ML estimates for materials that may not exist (not simulated directly)

1. BaPdGa (C2/m): ML-r2SCAN reflectance (633 nm) 59.1 %
2. Mg2TiGa6 (P6/mmm): ML-r2SCAN reflectance (633 nm) 63.8 %
3. Sr$_{3}$GaO$_{2}$ (P$\bar{4}$): ML-r2SCAN reflectance (633 nm) 36.2 %
4. barium cobaltite (BaCoO$_{3}$) (R$\bar{3}$m): ML-r²SCAN+U reflectance (633 nm) 34.4 %
5. AgZn$_{3}$Ir$_{3}$ (P6$_{3}$/m): ML-r2SCAN reflectance (633 nm) 59.8 %
6. Cu2Ni7 (P-62m): ML-r2SCAN reflectance (633 nm) 68.7 %
7. Ba$_{2}$NbAu$_{3}$Bi$_{4}$ (P$\bar{4}$m2): ML-r²SCAN+rVV10 reflectance (633 nm) 49.7 %
8. Ga$_{5}$Hg$_{2}$Rh (I4/mmm): ML-r2SCAN reflectance (633 nm) 71.1 %
9. Fe$_{2}$IrAl$_{4}$ (I4/mmm): ML-r2SCAN reflectance (633 nm) 55.6 %
10. Rh$_{2}$TiGe (Pmmn): ML-r2SCAN reflectance (633 nm) 52.7 %
11. Cr2Rh2N (R-3m): ML-r2SCAN reflectance (633 nm) 66.8 %
12. Al$_{6}$CuNi$_{4}$IrW (P$\bar{3}$m1): ML-r2SCAN reflectance (633 nm) 55.1 %
13. Y$_{3}$Rh$_{2}$Ge$_{2}$ (Pbcm): ML-r2SCAN reflectance (633 nm) 51.1 %
14. Bi2PtSi2 (C2/m): ML-r2SCAN reflectance (633 nm) 55.8 %
15. MgNbAuIr (F$\bar{4}$3m): ML-r2SCAN reflectance (633 nm) 52.9 %
16. Sr$_{2}$MgCo$_{4}$Ge$_{3}$ (P$\bar{4}$m2): ML-r2SCAN reflectance (633 nm) 54.1 %
17. TmNi3Ga2 (P6/mmm): ML-r2SCAN reflectance (633 nm) 60.7 %
18. ZnGe2P (Pmm2): ML-r2SCAN reflectance (633 nm) 32.4 %
19. Sr$_{3}$Pt$_{2}$Al$_{4}$ (C2/m): ML-r2SCAN reflectance (633 nm) 59.0 %
20. IrB (P63/mmc): ML-r2SCAN reflectance (633 nm) 46.0 %
21. Ta$_{2}$Al$_{7}$Cu$_{3}$Pd (P4$_{2}$mc): ML-r2SCAN reflectance (633 nm) 55.9 %
22. NiAu$_{2}$Sn$_{2}$Sb$_{2}$ (C2/m): ML-r2SCAN reflectance (633 nm) 68.3 %
23. CaPd$_{8}$Cu$_{4}$ (I4/mmm): ML-r2SCAN reflectance (633 nm) 57.4 %
24. HfLaCAs (P63mc): ML-r2SCAN reflectance (633 nm) 40.3 %
25. Sr$_{6}$Nb$_{9}$V$_{6}$Cd$_{22}$W$_{12}$ (Pm): ML-r2SCAN reflectance (633 nm) 55.8 %
26. Pd$_{3}$CuTe (P2$_{1}$/m): ML-r2SCAN reflectance (633 nm) 57.8 %
27. Fe$_{2}$HgAl (P4/nmm): ML-r2SCAN reflectance (633 nm) 58.7 %
28. MnTi$_{5}$Se$_{10}$ (P$\bar{1}$): ML-r2SCAN reflectance (633 nm) 36.6 %
29. Sr$_{2}$AgGa$_{4}$Bi$_{3}$ (P2$_{1}$2$_{1}$2$_{1}$): ML-r2SCAN reflectance (633 nm) 57.8 %
30. Cu$_{4}$Ag$_{2}$B$_{3}$ (I4/m): ML-r2SCAN reflectance (633 nm) 56.6 %
31. LaAl$_{5}$Sn$_{2}$ (Immm): ML-r2SCAN reflectance (633 nm) 70.6 %
32. Zr$_{3}$Ga$_{3}$Sn$_{3}$Ge$_{5}$As$_{2}$ (P2$_{1}$/c): ML-r2SCAN reflectance (633 nm) 60.5 %